README: all listed values are machine-learned estimates of what the stated method would give and should not be cited as calculations or measurements. Some random noise has been added.

The surrogate r2SCAN number for the work of separation (relaxed, with the impurity staying on whichever surface gives the lower energy) of the Ag(111)-on-MoSi2(001) (molybdenum disilicide structure) interface carrying 7.6 atoms of S per square nanometre (remark: not checked against measurements) is 0.3 J/m2.
Next is one Al atom in place of a host Si atom in the interfacial region of NbB/Si(001) (remark: an idealized interface), where surrogate r2SCAN puts the interfacial segregation energy (energy at the preferred interface site, taking the semiconductor interior as zero) at -1.3 eV.
Entry for one Ni atom in place of a host Si atom adjacent to an extra Ta atom between lattice sites in SiGe, ordered as zinc blende (the real alloy is random): surrogate HSE06 pair binding strength (energy by which the neutral pair lies below its separate neutral constituents) = 2.1 eV.
As for the Se_O substitutional defect paired with Sb occupying one O site at nearest-neighbour distance in MgO (Fm-3m), the neutral binding energy (referenced to the two isolated neutral defects, positive if pairing is favoured) with surrogate HSE06 comes out at about 0.55 eV.
For an empty N lattice site directly beside the N_i defect in wurtzite AlN (remark: all defects neutral), we find the surrogate HSE06 defect-pair binding energy to be 9.1 eV.
Within the surrogate HSE06 approximation, the binding energy (separated minus paired, all defects neutral) for a pair of adjacent defects in AlAs comprising the S-on-As substitution and Li substituting for Al takes the value about 2.5 eV.
Property: pair binding strength (energy by which the neutral pair lies below its separate neutral constituents); system: SiGe, ordered as zinc blende (the real alloy is random) containing the Na_i defect and an interstitial C atom as nearest neighbours; surrogate HSE06 value: 1.1 eV.
We report the surrogate HSE06 binding energy (drop in energy from two distant neutral defects to one neutral pair) for substitutional Te on the Se site next to the N_i defect in ZnSe (F-43m) as about 0.53 eV.
For the relaxed adhesion energy (work per area to split the interface, minimized over which surface keeps the impurity) for the Cu(001)/α-cristobalite-type SiO2(101) boundary decorated with 7.3 atoms/nm² of Si (remark: this method failed a lab check: a work of adhesion's change between two substrates), the surrogate r2SCAN+rVV10 value is about 0.2 J/m2.
System: a single Li interstitial paired with the Cu-on-Zn substitution at nearest-neighbour distance in zinc-blende ZnSe; functional: surrogate HSE06; pair dissociation energy (energy needed to split the neutral pair into isolated neutral defects): about 2.42 eV.
For reference, the surrogate r2SCAN minimum segregation energy (interface minus semiconductor interior, at the most favourable site) for one vanadium atom in an interstitial position at the boundary between SiGe(001) and a film of Yb3Ge5 (AlB2 type with ordered vacancies) (remark: an idealized interface) is -1.5 eV.
